Machine-learning estimates for known or invented materials.

compound & space group & system & method & remark & result \\
\hline
V$_{3}$Si/GaN(000$\bar{1}$) Schottky contact & - & - & ML-r2SCAN with HSE06 band edges & this method failed a lab check & Schottky barrier to the conduction band 0.78 eV \\
tin selenide & R3m & (11$\bar{2}$0) surface, from the bulk band edges & ML-DFT-HSE06 & - & ionisation energy 4.39 eV \\
KMgSe3 & P21/c & - & ML-r2SCAN and r2SCAN+rVV10 & - & optical dielectric constant 5.10 \\
ordered BaSe$_{0.5}$S$_{0.5}$ & Pmmn & neutral sulfur vacancy (VS), at the S-rich extreme & ML-DFT-r2SCAN & - & ΔE$_{f}$ 5.22 eV \\
Ra$_{10}$P$_{6}$O$_{24}$S & P$\bar{3}$ & silicon replacing phosphorus (SiP) & ML-DD-RSH-CAM & further charges may be stable & E(0/−1) - E$_{VBM}$ 2.17 eV \\
Mo$_{2}$C(010) [Pbcn] on Y$_{3}$TaO$_{7}$(110) [C222$_{1}$] & - & - & ML-r2SCAN+rVV10 with HSE06 band edges & this method failed a lab check & Schottky barrier to the conduction band 1.16 eV \\
Si$_{0.71}$Al$_{0.29}$O$_{1.49}$N$_{0.24}$ glass & - & - & ML-r2SCAN+rVV10 & a learned potential made the glass & ρ 2.54 g/cm^3 \\
In$_{0.3125}$Al$_{0.375}$Ga$_{0.3125}$As/ZnSe heterojunction, coherently strained to (110)-oriented GaAs & - & - & ML-HSE06 with spin–orbit coupling & this method failed a lab check & conduction band discontinuity ΔE$_{c}$ (positive if higher in ZnSe) -0.07 eV \\
Sc$_{4}$Y$_{2}$Ge$_{6}$O$_{21}$ & P2$_{1}$/c & - & ML-DFT-r2SCAN & - & heat of formation -2.81 eV per atom \\
SrSi$_{7}$N$_{10}$ & Pc & (010) surface & ML-DFT-r2SCAN & - & ionisation energy 5.14 eV \\
Ga$_{8}$Pt$_{3}$Tm$_{3}$ & Immm & (010) surface & ML-DFT-r2SCAN & - & work function φ 4.19 eV \\
W$_{50}$Mg$_{38}$B$_{12}$ glass & - & - & ML-DFT-r2SCAN & a learned potential made the glass & formation energy 0.34 eV per atom \\
ZnCaSe$_{2}$ & I$\bar{4}$2d & (102) surface & ML-DFT-r2SCAN & - & ionisation energy 5.51 eV \\
Pb(001) bonded to CrB-structured TaB(111) & - & - & ML-r2SCAN+rVV10 & this method failed a lab check & work of separation W$_{sep}$ 1.73 J m⁻² \\
Zn$_{2}$Si$_{2}$AsP$_{3}$ & C2 & germanium replacing arsenic (GeAs) & ML-DFT-HSE06 & further charges may be stable & E(0/−1) - E$_{VBM}$ 0.59 eV \\
Sr2Gd3In5 & Ibam & (101) surface & ML-DFT-r2SCAN & - & work function φ 3.39 eV \\
arsenic & R$\bar{3}$m & silver dissolved at low concentration & ML-r2SCAN+rVV10 & - & heat of solution ΔH$_{sol}$ from the pure element 1.01 eV \\
amorphous P10Ge13Te41Se36 & - & - & ML-r2SCAN+rVV10 & a learned potential made the glass & formation energy 0.00 eV per atom \\
ScAu/Ge(001) Schottky contact & - & - & ML-r2SCAN with HSE06 band edges & this method failed a lab check & Schottky barrier to the conduction band 0.25 eV \\
Cd$_{4}$Te$_{4}$O$_{14}$ & P$\bar{1}$ & - & ML-DFT-r2SCAN & - & heat of formation -1.16 eV per atom \\
Cd2Nb2O7 & Fd-3m & - & ML-DFT-r2SCAN & - & estimated band gap E$_{g}$ 2.40 eV \\
Al$_{2}$O$_{3}$-Bi$_{2}$O$_{3}$ glass (molar ratio 70:30) & - & - & ML-r2SCAN+rVV10 & a learned potential made the glass & ρ 5.37 g/cm^3 \\
NASICON-type RbHf$_{2}$P$_{3}$O$_{12}$ & - & - & ML-DFT-r2SCAN & without LO-TO splitting & maximum zone-center phonon frequency (no LO-TO splitting) 1225 cm-1 \\
Be$_{2}$Ge$_{7}$S$_{16}$ & I$\bar{4}$2m & (100) surface & ML-DFT-r2SCAN & - & surface energy 0.28 J m⁻² \\
IrRhSe$_{3}$ & Pna2$_{1}$ & - & ML-DFT-r2SCAN & - & plasma energy ħω_p 1.13 eV \\
SiGe (62.5% Ge)/ZnSe heterojunction, coherently strained to (001)-oriented Si$_{0.5}$Ge$_{0.5}$ & - & - & ML-HSE06 with spin–orbit coupling & this method failed a lab check & conduction band discontinuity ΔE$_{c}$ (positive if higher in ZnSe) 0.05 eV \\
La$_{4}$RbCs$_{2}$As$_{3}$P$_{2}$ & R$\bar{3}$m & - & ML-r2SCAN+rVV10 & - & heat of formation -1.33 eV per atom \\
SiO$_{2}$-CaO-Ta$_{2}$O$_{5}$ glass (molar ratio 49.5:43:7.5) & - & - & ML-r2SCAN with HSE06's shift & a learned potential made the glass; this method failed a lab check & estimated Tauc gap 5.60 eV \\
ML PtS$_{2}$/Td-MoTe$_{2}$ & - & - & ML-r2SCAN+rVV10 & - & rigid work of separation 0.29 J m⁻² \\
Zr2SiAsF2 & P-4m2 & - & ML-DFT-r2SCAN & - & heat of formation -2.07 eV per atom \\
La$_{2}$Te$_{3}$O$_{12}$ & P$\bar{3}$m1 & - & ML-r2SCAN and HSE06 & - & ε$_{s}$ 10.9 \\
Ga$_{4}$SiC$_{4}$ & P6$_{3}$mc & Ga–Si antisite pair, charge: 0 & ML-DFT-r2SCAN & - & site-exchange energy for two neighboring atoms -0.54 eV \\